The numbers that follow are not calculations or measurements: all are machine-learned estimates of what the specified method would give. Some random noise has been added.

Using surrogate r2SCAN+rVV10, we find that the impurity-modified work of separation for Rh(111) on MgF2(101) (rutile structure) with 3.0e14 H atoms per square centimetre trapped beneath the film (remark: this method failed a lab check: a work of adhesion's change between two substrates) is about 0.47 J/m2.
Applied to the Al3Sc(111)/C49-type TiSi2(001) junction incorporating an amount of Cl equivalent to 0.95 ML (remark: not checked against measurements), surrogate r2SCAN gives the relaxed work of adhesion as 0.0 J/m2.
The surrogate r2SCAN data give the work of adhesion (energy per area to part the interface into relaxed surfaces, leaving the impurity where the energy is lower) for the In(101)/FeB-type TiSi(210) stack with Al at 3.4 atoms per nm² between the layers (remark: not checked against measurements) as 1.33 J/m².
Estimated relaxed work of separation (cost per unit area of detaching the film, with the impurity on the more favourable face) for TiN(001) on MgTiO3(10-14) (ilmenite structure) with 5.3e14 atoms/cm² of B where the two meet (remark: this method failed a lab check: a work of adhesion's change between two substrates) (surrogate r2SCAN+rVV10): 1.2 J/m².
Our surrogate r2SCAN estimate of the work of separation for an interface holding 7.0e14 atoms/cm² of Si between Pt(001) and fluorite-type SrF2(111) (remark: not checked against measurements) is 0.4 J/m².
The surrogate r2SCAN prediction for the work of separation (relaxed, with the impurity staying on whichever surface gives the lower energy) of MoB2(01-12) (rhombohedral MoB2 structure) coated with CuZn(110), with Mn at a coverage of 0.72 ML at the boundary (remark: not checked against measurements) is 3.43 J/m2.
As for Al(111) bonded to rhombohedral trifluoride-type AlF3(01-12) with an amount of B equivalent to 0.90 ML in between (remark: this method failed a lab check: a work of adhesion's change between two substrates), the interfacial work of separation (both surfaces relaxed, impurity retained by the one that binds it more strongly) with surrogate r2SCAN+rVV10 comes out at 0.8 J/m².
Here the relaxed work of separation for the Ga(010)/CoSi(001) (FeSi structure) stack with S impurities at 1.4e15 cm⁻² between the layers (remark: this method has passed no lab check, and failed one on pairs that react) is given by surrogate r2SCAN+rVV10 as 1.8 J/m2.
For zircon-type ScPO4(100) coated with Mo(110), with B at a dose of 1.2e15 cm^-2 at the boundary (remark: not checked against measurements), surrogate r2SCAN gives the work of separation (relaxed, with the impurity staying on whichever surface gives the lower energy) as 0.1 J/m².
For reference, the surrogate r2SCAN+rVV10 impurity-modified work of separation for an overlayer of Ce(111) on TiSi2(111) (C54 structure) with 1.29 ML of C at the buried interface (remark: this method has passed no lab check, and failed one on pairs that react) is 1.43 J/m².
Surrogate r2SCAN puts the interfacial work of separation for the Au(111)/SrF2(111) (fluorite structure) interface after the addition of 3/4 ML of Cl (remark: not checked against measurements) at about 0.1 J/m2.
Modelling the In(101)/rock salt-type SrO(001) boundary decorated with 11.8 atoms/nm² of Ti (remark: not checked against measurements) with surrogate r2SCAN, one finds that the relaxed film-substrate work of separation is 1.4 J/m².
At the surrogate r2SCAN+rVV10 level, the relaxed work of adhesion for Sn(100) on Mo-ended CuAl2-type Mo2B(001) with B at an areal density of 10.4 nm^-2 where the two meet (remark: this method has passed no lab check, and failed one on pairs that react) is 2.0 J/m2.
The surrogate r2SCAN+rVV10 number for the work of adhesion (energy per area to part the interface into relaxed surfaces, leaving the impurity where the energy is lower) of the Ba(110)/fluorite-type ThO2(111) interface after the addition of a sheet density of 6.6e14 O atoms per cm² (remark: this method failed a lab check: a work of adhesion's change between two substrates) is 0.58 J/m2.
For Ag(111) on W2C(111) (ζ-Fe2N structure) with 1.3e15 Cl atoms per square centimetre where the two meet (remark: this method has passed no lab check, and failed one on pairs that react), the surrogate r2SCAN+rVV10 relaxed work of separation (cost per unit area of detaching the film, with the impurity on the more favourable face) is about 1.6 J/m2.
Within surrogate r2SCAN, the relaxed adhesion energy (work per area to split the interface, minimized over which surface keeps the impurity) for the NiAl(110)/WB(112) (α-MoB structure) interface with C impurities at 3.5e14 cm⁻² (remark: not checked against measurements) comes to about 2.4 J/m².
